Machine-learning estimates, not calculations

Q: What does ML-estimated r2SCAN+rVV10 give for Pnma IrGe(011)/I4_1/a BaMoO4(101) (remark: this method failed a lab check: work of separation)?
A: The ideal work of separation is 0.6 J m-2.

Task: estimate the ML-estimated r2SCAN+rVV10 result for Im-3m Nb(110)/P2_1/m ZrSe3(101) (remark: this method failed a lab check: work of separation).
Answer: ideal work of separation 2.9 J m-2

Task: estimate the ML-estimated r2SCAN+rVV10 result for I4/mmm TiAl3(101) on Fm-3m Rb2O(100) (remark: this method failed a lab check: work of separation).
Answer: ideal work of separation 0.5 J m-2

Task: estimate the ML-estimated r2SCAN+rVV10 result for C2/m Gd3BiO3(20-1) on P212121 GeF2(100).
Answer: ideal work of separation 1.5 J m-2

Task: estimate the ML-estimated r2SCAN+rVV10 result for P-4m2 AlGaAs2(112) [zincblende (110)]/I-42d AgInS2(110).
Answer: ideal work of separation 1.5 J m-2

Q: What does ML-estimated r2SCAN+rVV10 give for I4/mcm Ta2Si(112)/Fm-3m HgF2(111) (remark: this method failed a lab check: work of separation)?
A: The ideal work of separation is 3.5 J m-2.

Task: estimate the ML-estimated r2SCAN+rVV10 result for I-42d MgSiAs2(001)/F-43m InAs(100).
Answer: ideal work of separation 2.7 J m-2

Task: estimate the ML-estimated r2SCAN+rVV10 result for P-4m2 AlGaAs2(100) [zincblende (110)]/Pmn2_1 Ag3PS4(100).
Answer: ideal work of separation 0.6 J m-2

Task: estimate the ML-estimated r2SCAN+rVV10 result for Im-3m Ir3Ge7(110) on F-43m LuNiSb(110) (remark: this method failed a lab check: work of separation).
Answer: ideal work of separation 2.5 J m-2

Q: What does ML-estimated r2SCAN+rVV10 give for Immm V3B4(110) on Cmce Ba2PdF6(100) (remark: this method failed a lab check: work of separation)?
A: The ideal work of separation is 1.5 J m-2.

Task: estimate the ML-estimated r2SCAN+rVV10 result for Pm-3m FeNi3(111) on P-3m1 BaMg2P2(0001) (remark: this method failed a lab check: work of separation).
Answer: ideal work of separation 1.9 J m-2

Q: What does ML-estimated r2SCAN+rVV10 give for Pm-3m BaMoO3(111)/Pm-3m TiRe(111)?
A: The ideal work of separation is 3.4 J m-2.

Q: What does ML-estimated r2SCAN+rVV10 give for Im-3m Nb(111)/I-42d CuGaS2(103) (remark: this method failed a lab check: work of separation)?
A: The ideal work of separation is 3.2 J m-2.

Task: estimate the ML-estimated r2SCAN+rVV10 result for P-421m BaTe3(001) on Pm-3m SrTiO3(100).
Answer: ideal work of separation 0.4 J m-2

Q: What does ML-estimated r2SCAN+rVV10 give for F-43m NiMnSb(100)/Cmcm YGe3(001)?
A: The ideal work of separation is 2.6 J m-2.

Task: estimate the ML-estimated r2SCAN+rVV10 result for Pnma TiSi(110)/I-43d Bi4Si3O12(110) (remark: this method failed a lab check: work of separation).
Answer: ideal work of separation 1.7 J m-2

Q: What does ML-estimated r2SCAN+rVV10 give for P4/mbm Mo3B2(201)/R32 Ni3Se2(10-11)?
A: The ideal work of separation is 2.5 J m-2.

Task: estimate the ML-estimated r2SCAN+rVV10 result for Pnma TiSi(210) on Im-3m Mo(110).
Answer: ideal work of separation 4 J m-2

Task: estimate the ML-estimated r2SCAN+rVV10 result for Pm-3m CsAu(110)/I-42d CuAlTe2(110).
Answer: ideal work of separation 0.7 J m-2

Q: What does ML-estimated r2SCAN+rVV10 give for Cmcm HfGe2(001)/Pnma GaO2H(100) (remark: this method failed a lab check: work of separation)?
A: The ideal work of separation is 0.7 J m-2.

Q: What does ML-estimated r2SCAN+rVV10 give for F-43m TaRuSb(110) on R-3m CuInO2(01-12)?
A: The ideal work of separation is 2.2 J m-2.

Q: What does ML-estimated r2SCAN+rVV10 give for Pmmn Cu3Ge(001)/Pmmn Cu3Al(021)?
A: The ideal work of separation is 3.1 J m-2.

Q: What does ML-estimated r2SCAN+rVV10 give for F-43m BN(110)/I4/mmm SnF4(001)?
A: The ideal work of separation is 0.2 J m-2.

Task: estimate the ML-estimated r2SCAN+rVV10 result for P-62m Pt2Ge(10-10) on P6422 TaSi2(10-10).
Answer: ideal work of separation 3.8 J m-2

Q: What does ML-estimated r2SCAN+rVV10 give for Al(001) on anatase-type TiO2(001) (remark: this method failed a lab check: a work of adhesion's change between two substrates)?
A: The ideal work of separation is 1.2 J m-2.

Q: What does ML-estimated r2SCAN+rVV10 give for Pm-3n Cr3Si(111)/Fm-3m KBr(100) (remark: this method failed a lab check: work of separation)?
A: The ideal work of separation is 0.6 J m-2.

Q: What does ML-estimated r2SCAN+rVV10 give for Fm-3m ScSe(100)/Fm-3m Rb2S(111) (remark: this method failed a lab check: work of separation)?
A: The ideal work of separation is 0.2 J m-2.

Task: estimate the ML-estimated r2SCAN+rVV10 result for Pm-3m CoAl(110)/P6_3/mmc ScTe(10-10).
Answer: ideal work of separation 1.3 J m-2

Q: What does ML-estimated r2SCAN+rVV10 give for C2/c SrGeO3(10-1)/P3_121 BiPO4(10-10)?
A: The ideal work of separation is 1.2 J m-2.

Q: What does ML-estimated r2SCAN+rVV10 give for Sr(111) on MoN-ended MoN(11−20) (δ-MoN structure) (remark: this method has passed no lab check, and failed one on pairs that react)?
A: The ideal work of separation is 2 J m-2.

Q: What does ML-estimated r2SCAN+rVV10 give for Pm-3n Nb3Ge(100)/Fm-3m KBr(100) (remark: this method failed a lab check: work of separation)?
A: The ideal work of separation is 0.6 J m-2.

Task: estimate the ML-estimated r2SCAN+rVV10 result for C2/c Ba2ZnO3(001) on Cmcm Sr3Sn2O7(100).
Answer: ideal work of separation 0.8 J m-2